Estimates for ideal, clean interfaces

With ML-r2SCAN+rVV10, we obtain for tetragonal Ba₄Sb₂O(001) on tetragonal ZrO₂(001) an interfacial work of separation of 0.74 J/m^2. Calculations on tetragonal TiGa₃(001) on orthorhombic HfSi(210) with ML-r2SCAN+rVV10 yield an interfacial work of separation of 3.03 J/m^2. With ML-r2SCAN+rVV10, we obtain for Rh(001) on Sr-ended SrZrO3(010) (orthorhombic perovskite structure) (remark: this method failed a lab check: a work of adhesion's change between two substrates) an interfacial work of separation of 1.35 J/m^2. With ML-r2SCAN+rVV10, we obtain for hexagonal Mg(0001) on C15 ScNi₂(111) an interfacial work of separation of 2.7 J/m^2.